Estimated by a model fitted to DFT

According to ML-predicted HSE06, the first-neighbour pair formed by one Re atom in place of a host In atom and one Co atom in an interstitial position in CuAu-type InGaAs2 (an ordered alloy) has a binding energy (positive if they attract) (between neutral defects) of 0.31 eV. According to ML-predicted HSE06, Hf on Ga's site next to Sn on Ga's site in wurtzite GaN has a neutral complex dissociation energy of -0.31 eV. At the ML-HSE06 level, an extra Cr atom between lattice sites in the first coordination shell of one Ni atom in an interstitial position in β-Ga2O3 shows a binding energy (positive if they attract) (Cr_i(+3) + Ni_i(+2) → Cr_i–Ni_i(+5)) of -1.65 eV. According to ML-predicted HSE06, the Nb_Ti-Sn_Ti pair in rutile TiO2 has a binding energy for Nb_Ti(0) + Sn_Ti(0) → Nb_Ti–Sn_Ti(0) of -0.07 eV. At the surrogate HSE06 level, the I_O-Sr_Ge complex in α-quartz GeO2 (space group P3121) shows a binding energy (Fermi level at mid-gap) of 2.6 eV. According to estimated HSE06, Ge on In's site next to Li on In's site in zinc-blende InP has a binding energy of the complex formed via Ge_In(+1) + Li_In(-2) → Ge_In–Li_In(-1) of 0.61 eV. At the ML-HSE06 level, a complex of Bi replacing a C atom and a H atom at an interstitial site in diamond shows a binding energy, neutral complex from neutral partners of 2.04 eV. At the ML-HSE06 level, Si at a site normally held by C as a nearest neighbour of Mg substituting for C in 4H-SiC shows a binding energy (positive if they attract) (Mg_C(-1) + Si_C(0) → Mg_C–Si_C(-1)) of 0.35 eV. According to surrogate HSE06, the Be_Ga-Mo_Ga pair in zinc-blende GaP has a binding energy (positive if they attract) (Be_Ga(-1) + Mo_Ga(0) → Be_Ga–Mo_Ga(-1)) of 0.1 eV. According to ML-HSE06, the W_Sn-F_i complex in rutile SnO2 (space group P42/mnm) has a binding energy of the neutral pair of 2.43 eV. According to ML-estimated HSE06, Ag substituting for Ga in the first coordination shell of one Li atom in an interstitial position in zinc-blende GaAs has a binding energy (positive if they attract) (Ag_Ga(-2) + Li_i(+1) → Ag_Ga–Li_i(-1)) of 0.85 eV. According to surrogate HSE06, a Co interstitial paired with interstitial H in c-Si has a binding energy (positive if they attract) (Co_i(+1) + H_i(-1) → Co_i–H_i(0)) of 1.27 eV. According to ML-HSE06, a nearest-neighbor pair of an extra, interstitial O atom and a Li interstitial in alpha-quartz SiO2 has a pair binding energy (Li_i(+1) + O_i(-2) → Li_i–O_i(-1)) of 3.05 eV. According to ML-estimated HSE06, Na on Zn's site next to Na on Zn's site in zinc-blende ZnS (space group F-43m) has a fixed-charge binding energy for Na_Zn(-1) + Na_Zn(-1) + h⁺ → Na_Zn–Na_Zn(-1) of -0.03 eV. At the ML-predicted HSE06 level, the Nb_Ge substitutional defect and the V_Si defect side by side in SiGe, ordered as zinc blende (the real alloy is random) shows an energy lowering upon pairing, Nb_Ge(0) + v_Si(-2) → Nb_Ge–v_Si(-2) of 1.96 eV. According to estimated HSE06, Be at an interstitial site immediately neighbouring Ga occupying one Ge site in diamond-cubic Ge (space group Fd-3m) has an equilibrium binding energy at the valence band's top of 0.87 eV.